| Compound | Space group | Method | Rigidity modulus [GPa] |
|---|---|---|---|
| UO2(IO3)2 | P21/c | ML-r²SCAN | 19.9 |
| MnCo5 | P-62m | ML-r²SCAN | 82 |
| ZnAlAsSe | R3m | ML-r²SCAN+rVV10 | 37.6 |
| Bi4Ta2O11 | P-1 | ML-r²SCAN | 50 |